melt-quenched amorphous Hf–Zr–Ta–O (24.9 at.% Hf, 4.3 at.% Zr, 3.6 at.% Ta and 67.3 at.% O); ML-r2SCAN+rVV10 (remark: a learned potential made the glass); density: 8.87 g/cm³
melt-quenched amorphous FeBTe (atomic ratio Fe:B:Te = 56:31:13); ML-r2SCAN (remark: a learned potential made the glass); density: 6.82 g/cm³
a-ZrFeTi (atomic ratio Zr:Fe:Ti = 56:29:15); ML-r2SCAN (remark: a learned potential made the glass); density: 6.58 g/cm³
melt-quenched amorphous Zr–P–Hf–Ge–O (20.8 at.% Zr, 7.7 at.% P, 1.9 at.% Hf, 1.6 at.% Ge and 67.9 at.% O); ML-r2SCAN+rVV10 (remark: a learned potential made the glass); density: 4.81 g/cm³
melt-quenched amorphous FeCrBC (atomic ratio Fe:Cr:B:C = 44:8:33:15); ML-r2SCAN (remark: a learned potential made the glass); density: 6.57 g/cm³
melt-quenched amorphous P–Nb–O (24.3 at.% P, 4.3 at.% Nb and 71.4 at.% O); ML-r2SCAN+rVV10 (remark: a learned potential made the glass); density: 2.94 g/cm³
melt-quenched amorphous In–Ga–Pb–O (24.9 at.% In, 11.8 at.% Ga, 4.1 at.% Pb and 59.2 at.% O); ML-r2SCAN+rVV10 (remark: a learned potential made the glass); density: 6.61 g/cm³
melt-quenched amorphous GeSiTeS (atomic ratio Ge:Si:Te:S = 12:17:38:33); ML-r2SCAN+rVV10 (remark: a learned potential made the glass); density: 3.77 g/cm³
melt-quenched amorphous ZrWBSe (atomic ratio Zr:W:B:Se = 55:17:16:12); ML-r2SCAN (remark: a learned potential made the glass); density: 8.12 g/cm³
melt-quenched amorphous Si–Sr–B–O–N (21.2 at.% Si, 10 at.% Sr, 8.8 at.% B, 48.6 at.% O and 11.4 at.% N); ML-r2SCAN+rVV10 (remark: a learned potential made the glass); density: 3.00 g/cm³
amorphous Ti71B14S15 oxide; ML-r2SCAN+rVV10 (remark: a learned potential made the glass); density: 3.41 g/cm³
amorphous As36Ge13Sb51; ML-r2SCAN+rVV10 (remark: a learned potential made the glass); density: 5.71 g/cm³
melt-quenched amorphous W–Hf–Sn–O (14.8 at.% W, 8.2 at.% Hf, 5.4 at.% Sn and 71.6 at.% O); ML-r2SCAN+rVV10 (remark: a learned potential made the glass); density: 6.48 g/cm³
a-TaZnAs (atomic ratio Ta:Zn:As = 65:27:8); ML-r2SCAN+rVV10 (remark: a learned potential made the glass); density: 13.77 g/cm³
melt-quenched amorphous Si–In–Ge–O (14.8 at.% Si, 11.6 at.% In, 8.8 at.% Ge and 64.7 at.% O); ML-r2SCAN+rVV10 (remark: a learned potential made the glass); density: 4.16 g/cm³
amorphous B28Ge27Si24La21 oxide; ML-r2SCAN+rVV10 (remark: a learned potential made the glass); density: 3.79 g/cm³
melt-quenched amorphous In–Sn–O (21.8 at.% In, 15.2 at.% Sn and 63 at.% O); ML-r2SCAN+rVV10 (remark: a learned potential made the glass); density: 6.77 g/cm³
melt-quenched amorphous Si–Al–B–Ca–O (13.4 at.% Si, 10.3 at.% Al, 9.6 at.% B, 5 at.% Ca and 61.7 at.% O); ML-r2SCAN+rVV10 (remark: a learned potential made the glass); density: 2.45 g/cm³
melt-quenched amorphous Ti–Y–O (26.1 at.% Ti, 8.7 at.% Y and 65.2 at.% O); ML-r2SCAN+rVV10 (remark: a learned potential made the glass); density: 4.32 g/cm³
amorphous Si93Ti7 oxynitride with 27% N; ML-r2SCAN+rVV10 (remark: a learned potential made the glass); density: 2.59 g/cm³
amorphous Co62B31Mn7; ML-r2SCAN (remark: a learned potential made the glass); density: 7.86 g/cm³
melt-quenched amorphous Sn–Mg–O (28.1 at.% Sn, 7.9 at.% Mg and 64 at.% O); ML-r2SCAN+rVV10 (remark: a learned potential made the glass); density: 6.06 g/cm³
a-FeTaZrB (atomic ratio Fe:Ta:Zr:B = 53:26:8:13); ML-r2SCAN (remark: a learned potential made the glass); density: 10.60 g/cm³
melt-quenched amorphous Ti–Zr–O (25 at.% Ti, 8.3 at.% Zr and 66.7 at.% O); ML-r2SCAN+rVV10 (remark: a learned potential made the glass); density: 4.37 g/cm³
melt-quenched amorphous La–Hf–O (29 at.% La, 9.2 at.% Hf and 61.8 at.% O); ML-r2SCAN+rVV10 (remark: a learned potential made the glass); density: 6.94 g/cm³
amorphous In39Zr31S30 oxide; ML-r2SCAN+rVV10 (remark: a learned potential made the glass); density: 4.98 g/cm³
amorphous Hf70Mg19Zr11 oxynitride with 39% N; ML-r2SCAN+rVV10 (remark: a learned potential made the glass); density: 8.49 g/cm³
melt-quenched amorphous Nb–Si–Ti–O (21.7 at.% Nb, 4.5 at.% Si, 3.6 at.% Ti and 70.3 at.% O); ML-r2SCAN+rVV10 (remark: a learned potential made the glass); density: 3.87 g/cm³
amorphous Pt69Ga31 oxide; ML-r2SCAN+rVV10 (remark: a learned potential made the glass); density: 7.08 g/cm³
melt-quenched amorphous Hf–Zr–Sc–O (18.8 at.% Hf, 10.6 at.% Zr, 4.8 at.% Sc and 65.9 at.% O); ML-r2SCAN+rVV10 (remark: a learned potential made the glass); density: 7.57 g/cm³
amorphous Ti64Zr21Ba15 oxide; ML-r2SCAN+rVV10 (remark: a learned potential made the glass); density: 4.54 g/cm³
melt-quenched amorphous B–Si–Zn–P–O (13.9 at.% B, 13.5 at.% Si, 4.7 at.% Zn, 4.4 at.% P and 63.5 at.% O); ML-r2SCAN+rVV10 (remark: a learned potential made the glass); density: 2.40 g/cm³